Machine-learned estimates follow: all values approximate what the named method would give, and none is a calculation or measurement. Some random noise has been added.

Using surrogate hybrid DFT (HSE06), we find that the full dissociation energy (cost of separating the cluster into a vacancy and individual dopants, all neutral) for a vacant site bordered by two Bi and two Se in substitutional positions in diamond-cubic Ge (Fd-3m) is about 7.49 eV.
Within the surrogate DFT (r2SCAN) approximation, the interface segregation energy (referenced to the dopant inside the semiconductor, negative if the best interface site attracts it) for In substituting for Si at the interface of Si (001) with an overlayer of Pt (remark: an idealized interface) takes the value about -1.5 eV.
In this work, the work of separation (relaxed separated slabs minus the joined interface, per unit area, with the impurity on its preferred side) for the Ag (111)/Hf-terminated aluminium diboride-structured HfB2 (0001) interface after the addition of C at a dose of 1.3e15 cm^-2 (remark: not checked against measurements) at the surrogate DFT (r2SCAN) level is about 1.1 J/m2.
The surrogate hybrid DFT (HSE06) number for the overall binding energy of a monovacancy with one Be and one Sb substituted in its first shell in silicon (remark: all defects neutral) is 3.48 eV.
In surrogate hybrid DFT (HSE06), the complex binding energy for neutral defects (energy released on pairing) associated with the Nbᵢ-La(Si) associate in Si-I is about 2.4 eV.
In this work, the binding energy of the complex (neutral pair from neutral constituents, energy cost of separating the pair) for a niobium interstitial adjacent to a vacancy on the indium sublattice in InP at the surrogate hybrid DFT (HSE06) level is about 4.22 eV.
The surrogate DFT (r2SCAN) functional places the segregation energy (negative when the best interface site is more stable than a site inside the semiconductor) for interstitial Cr at the plane of contact between Y3Si5 (AlB2 type with ordered vacancies) and SiGe (110) (remark: an idealized interface) at -1.77 eV.
For Fe on Be's site next to interstitial H in wurtzite BeO (P63mc), surrogate hybrid DFT (HSE06) gives the binding energy (positive if they attract) (between neutral defects) as 1.6 eV.
With the surrogate DFT (r2SCAN) functional, the segregation energy (best interface site versus semiconductor bulk, negative values favour pile-up) for an interface between Pd2Si and Ge (111) containing the Zn-on-Ge substitution (remark: an idealized interface) works out to -1.0 eV.
Entry for an extra Ti atom between lattice sites at an interface site in the ScPd2Ga/Si (001) stack (remark: an idealized interface): surrogate DFT (r2SCAN) interface segregation energy (lowest-energy interface site minus semiconductor bulk site) = -1.4 eV.
Question: For the Al interstitial in the interfacial region of PdSn4/Si (110) (remark: an idealized interface), what is the dopant segregation energy (best interface site relative to the semiconductor interior, negative if the interface is preferred) in surrogate DFT (r2SCAN)? Answer: -2.99 eV.
Surrogate hybrid DFT (HSE06) association energy for neutral pair from neutral constituents (energy released on pairing) for a vacancy of In next to Y on In's site in bixbyite In2O3 (Ia-3): -0.2 eV.
The surrogate hybrid DFT (HSE06) number for the total binding energy (energy released on assembling the neutral cluster from isolated neutral defects) of a vacancy whose nearest neighbours include one Be and one C in elemental silicon is about 2.0 eV.
At the surrogate hybrid DFT (HSE06) level, the binding energy E_b (neutral defects, energy cost of separating the pair) for As on Ge's site next to interstitial Li in diamond-cubic Ge (Fd-3m) is -0.1 eV.
Entry for Hf-terminated orthorhombic perovskite-structured SrHfO3 (010) coated with TiAl (101), with 8.0e14 Ti atoms per square centimetre at the boundary (remark: this method failed a lab check: a work of adhesion's change between two substrates): surrogate r2SCAN+rVV10 relaxed interfacial work of separation = 2.0 J/m2.
